Estimated by a model fitted to DFT

HfZrO4 [#7], (Na_i–N_O) defect complex, alloy in an ordered configuration
functional: ML-estimated HSE06
Eb (N_O^{•} + Na_i^{•} -> (N_O–Na_i)^{••}, energy cost of separating the pair): 0.04 eV

monoclinic HfO2, (W_Hf–W_Hf) defect complex
functional: surrogate HSE06
Eb (W_Hf^{••} + W_Hf^{••} -> (W_Hf–W_Hf)^{••••}, energy cost of separating the pair): -0.59 eV